# Output of a DFT surrogate for possibly hypothetical materials

interface between Rh (001) and LaOBr (001) | ML-r2SCAN+rVV10 with HSE06 band edges | barrier height Φ<sub>Bn</sub> 1.69 eV
interface between TiN (001) and YF<sub>3</sub> (001) | ML-r2SCAN+rVV10 with HSE06 band edges | barrier height Φ<sub>Bn</sub> 2.89 eV